Wherever a method is named below, the value is a machine-learned estimate of what it would give, not a calculation or measurement. Some random noise has been added.

System: the Mn-O pair (Mn_{In}–O_{As}) in CuAu-I ordered InGaAs2 (P-4m2, #115, compositionally ordered alloy); functional: ML-DFT-HSE06; association energy for neutral pair from neutral constituents (positive means attraction): about -0.1 eV.
ML-r2SCAN+rVV10 puts the relaxed separation energy per unit area for an overlayer of Na(110) on LaAlO3(10-10) (rhombohedral perovskite type) with Zr at 9.3 atoms per nm² at the buried interface (remark: this method failed a lab check: a work of adhesion's change between two substrates) at 0.8 J m⁻².
We consider iron in an interstitial position next to molybdenum in an interstitial position (Fe_i–Mo_i) in tungstenite (tungsten(IV) sulfide) (P63/mmc), for which the ML-DFT-HSE06 binding energy (neutral pair from neutral constituents, positive = bound) is 1.4 eV.
At the ML-DFT-r2SCAN level, the segregation energy per dopant atom for the Al_Si substitutional defect at the buried interface of WGe2-covered Si(001) (remark: an idealized interface) is -0.74 eV.
Density functional theory with ML-DFT-HSE06 puts the pairing energy (energy cost of separating the pair) for neutral defects for interstitial Co next to a vanadium atom occupying a La lattice site in rhombohedral lanthanum aluminium oxide at 2.56 eV.
When Ni(111)/ZrSiO4(101) (zircon type) with O at a dose of 1.0e15 cm^-2 between film and substrate (remark: not checked against measurements) is treated with ML-DFT-r2SCAN, the relaxed work of separation (impurity left on the energetically preferred surface) is 0.67 J m⁻².
The ML-DFT-r2SCAN prediction for the impurity-modified work of separation of a film of W(110) on MgO(110) (rock salt type) with Mg at 0.86 monolayer coverage at the interface (remark: not checked against measurements) is 1.6 J m⁻².
The predicted E_b for neutral pair from neutral constituents (positive = bound) for Ge on Mg's site next to P on Mg's site in MgO (Fm-3m), using ML-DFT-HSE06, is 1.52 eV.
The ML-DFT-HSE06 binding energy (positive if they attract) (between neutral defects) for the (Ti_Ge–Ag_Ge) defect complex in diamond-cubic germanium is about 0.7 eV.
When the Ge_Si substitutional defect placed at the YPt2-on-Si(001) interface (remark: an idealized interface) is treated with ML-DFT-r2SCAN, the segregation energy is 0.0 eV.
With the ML-DFT-r2SCAN functional, the work of separation after relaxation for a film of TiN(001) on Zr-terminated ZrB2(0001) (aluminium diboride type) with Mg at an areal density of 12.5 nm^-2 at the interface (remark: not checked against measurements) works out to about 0.8 J m⁻².
Using ML-DFT-r2SCAN, we find that the work of separation (relaxed, with the impurity staying on whichever surface gives the lower energy) for the Ca(111)/TiSi(210) (FeB type) boundary decorated with 5.5 atoms of N per square nanometre (remark: not checked against measurements) is 1.17 J m⁻².
Turning to Rh(111) deposited over 0.56 ML of O on ThO2(111) (fluorite type) (remark: not checked against measurements), the ML-DFT-r2SCAN impurity-modified work of separation amounts to 0.78 J m⁻².
